Surrogate-model predictions

When the complex formed by interstitial potassium and the aluminum self-interstitial (K_i–Al_i) in rhombohedral lanthanum aluminate (space group #167) is calculated with estimated HSE06, the binding energy (positive if they attract) (Fermi level at mid-gap) is -0.3 eV.
We ran ML-estimated HSE06 on the complex formed by a rhenium-on-tungsten substitution and a magnesium-on-tungsten substitution (Re_W–Mg_W) in 2H-tungsten disulfide and found that its binding energy (positive if they attract) (Mg_W(-3) + Re_W(+1) → Mg_W–Re_W(-2)) is 1.52 eV.